{"formula": "Ge₂Te₇", "sg": "P2₁/c", "case": "F dopant on a Te site (F_Te), defect formation energy minimized over growth conditions", "xc": "ML-r²SCAN+rVV10 with HSE06 band edges", "remark": "further charges may be stable", "formation energy in the +1 charge state with the Fermi level at the valence band maximum [eV]": 0.70}
{"formula": "cadmium germanium diarsenide", "sg": "I4̄2d", "case": "vacant Ge site (Va_Ge), defect formation energy minimized over growth conditions", "xc": "ML-r²SCAN+rVV10 with HSE06 band edges", "remark": "further charges may be stable", "formation energy in the +1 charge state with the Fermi level at the valence band maximum [eV]": 1.73}
{"formula": "BaMg5As4", "sg": "P-3m1", "case": "Al on Mg's site, in the growth that favours it most", "xc": "ML-r²SCAN with HSE06 band edges", "remark": "further charges may be stable", "formation energy in the +1 charge state with the Fermi level at the valence band maximum [eV]": -0.75}
{"formula": "ordered Mg₀.₁₂₅Hg₀.₈₇₅Te", "sg": "F4̄3m", "case": "Te-on-Hg antisite defect (Te_Hg), defect formation energy minimized over growth conditions", "xc": "ML-r²SCAN+rVV10 with HSE06 band edges", "remark": "further charges may be stable", "formation energy in the +1 charge state with the Fermi level at the valence band maximum [eV]": 1.17}